{"formula": "TaSe2 contact to single-layer PtTe2", "xc": "ML-r2SCAN+rVV10", "unrelaxed work of separation W_sep [J/m²]": 0.3}
{"formula": "Ru (11-20) contact to single-layer MoSSe (S side down)", "xc": "ML-r2SCAN+rVV10", "unrelaxed work of separation W_sep [J/m²]": 2.3}
{"formula": "Nb2CS2 contact to single-layer MoSe2", "xc": "ML-r2SCAN+rVV10", "unrelaxed work of separation W_sep [J/m²]": 0.4}
{"formula": "Ru (0001) contact to single-layer MoSi2N4", "xc": "ML-r2SCAN+rVV10", "unrelaxed work of separation W_sep [J/m²]": 0.5}
{"formula": "TiC (100) contact to single-layer ZrS3", "xc": "ML-r2SCAN+rVV10", "unrelaxed work of separation W_sep [J/m²]": 0.4}
{"formula": "monolayer Sb2Te3 on Zn(0001)", "xc": "ML-r2SCAN+rVV10", "unrelaxed work of separation W_sep [J/m²]": 0.5}
{"formula": "W (100) contact to single-layer α-In2Se3 (octahedral In down)", "xc": "ML-r2SCAN+rVV10", "unrelaxed work of separation W_sep [J/m²]": 5.5}
{"formula": "TaC (100) contact to single-layer MoSSe (Se side down)", "xc": "ML-r2SCAN+rVV10", "unrelaxed work of separation W_sep [J/m²]": 0.6}
{"formula": "VS2 contact to single-layer WS2", "xc": "ML-r2SCAN+rVV10", "unrelaxed work of separation W_sep [J/m²]": 0.3}
{"formula": "TiN (100) contact to single-layer MoS2", "xc": "ML-r2SCAN+rVV10", "unrelaxed work of separation W_sep [J/m²]": 0.8}
{"formula": "RhTe2 contact to single-layer WSSe (Se side down)", "xc": "ML-r2SCAN+rVV10", "unrelaxed work of separation W_sep [J/m²]": 0.3}
{"formula": "Cd (10-10) contact to single-layer PbI2", "xc": "ML-r2SCAN+rVV10", "unrelaxed work of separation W_sep [J/m²]": 0.2}